Surrogate-model predictions

Formula  Space group  System  Theory  Result
diamond cubic Si  Fd-3m  Al on Si's site next to Zn on Si's site  estimated HSE06  binding energy (positive if they attract) (Al_Si(-1) + Zn_Si(0) → Al_Si–Zn_Si(-1)) 0.89 eV
hexagonal boron nitride  -  W-Al pair (WB–AlB)  ML-predicted HSE06  binding energy (positive if they attract) (Al_B(0) + W_B(0) → Al_B–W_B(0)) 0.66 eV
beta-gallium(III) oxide  C2/m, monoclinic  F-Ca pair (F_i–Ca_Ga)  ML-estimated HSE06  binding energy (positive if they attract) (Ca_Ga(0) + F_i(0) → Ca_Ga–F_i(0)) 1.14 eV
ZnTe  F-43m  Al on Zn's site next to Ti on Zn's site  ML-predicted HSE06  binding energy (positive if they attract) (between neutral defects) 0.48 eV
rhombohedral LAO  -  Li-C pair (LiLa–CO)  ML-predicted HSE06  binding energy (positive if they attract) (C_O(+6) + Li_La(0) → C_O–Li_La(+6)) 2.51 eV
wurtzite aluminum nitride  P63mc, hexagonal  Cr-Na pair (Cr_i–Na_Al)  estimated HSE06  binding energy (positive if they attract) (Fermi level at the valence band's top) 1.41 eV
wurtzite zinc(II) oxide  P63mc, hexagonal  vacancy-Hf pair (VZn–HfZn)  estimated HSE06  binding energy (positive if they attract) (Hf_Zn(+2) + v_Zn(-2) → Hf_Zn–v_Zn(0)) 2.23 eV
rutile SnO2  P42/mnm  Al on Sn's site next to Na on Sn's site  surrogate HSE06  binding energy (positive if they attract) (between neutral defects) 1.38 eV
zinc-blende Si0.5Ge0.5  -  P-B pair (PGe–BGe), ordered alloy phase  ML-HSE06  binding energy (positive if they attract) (between neutral defects) 1.3 eV
monoclinic hafnia  -  Re-Ca pair (ReHf–CaHf)  ML-estimated HSE06  binding energy (positive if they attract) (Ca_Hf(-2) + Re_Hf(+1) → Ca_Hf–Re_Hf(-1)) 0.65 eV
2H-MoS2  P63/mmc  Sn on Mo's site next to Ta on Mo's site  estimated HSE06  binding energy (positive if they attract) (Fermi level at mid-gap) -0.5 eV
4H-SiC  P63mc  Ba on C's site next to interstitial O  ML-predicted HSE06  binding energy (positive if they attract) (Ba_C(0) + O_i(0) → Ba_C–O_i(0)) 1.86 eV
α-quartz SiO2  P3221  interstitial Si next to interstitial Si  ML-predicted HSE06  binding energy (positive if they attract) (Si_i(0) + Si_i(0) → Si_i–Si_i(0)) 3.19 eV
hexagonal lanthana  -  Y-Sc pair (YLa–ScLa)  ML-predicted HSE06  binding energy (positive if they attract) (between neutral defects) 0.14 eV
corundum (aluminum oxide)  -  Cl-As pair (ClO–AsAl)  ML-estimated HSE06  binding energy (positive if they attract) (Fermi level at the valence band's top) -0.55 eV
carbon  Fd-3m, cubic  N-O pair (N_i–O_C)  ML-estimated HSE06  binding energy (positive if they attract) (O_C(+1) + N_i(0) → O_C–N_i(+1)) 4.14 eV